Machine-learning estimates, not calculations

Cmmm Nb5B6(010) on Pm-3m MgAu(111) by ML-predicted r2SCAN+rVV10 → work of separation per unit area 3 J/m2
hexagonal CdSe(11-20)/cubic LiI(111) interface by ML-predicted r2SCAN+rVV10 → work of separation per unit area 0.3 J/m2
body-centered tetragonal In(101)/cubic CeO2(111) interface by ML-predicted r2SCAN+rVV10 (remark: this method failed a lab check: work of separation) → work of separation per unit area 0.9 J/m2
monoclinic TaSb2(001)/orthorhombic V2C(010) interface by ML-predicted r2SCAN+rVV10 → work of separation per unit area 4.3 J/m2